# Machine-learning estimates for possibly hypothetical materials (not first-principles results)

Calculations on Fe incorporated on the Al sublattice (FeAl) in tetragonal Al2CO in P-4m2 (in the growth that favours it most) with ML-r2SCAN with HSE06 band edges (remark: further charges may be stable) yield a formation energy in the +1 charge state with the Fermi level at the valence band maximum of 1.44 eV.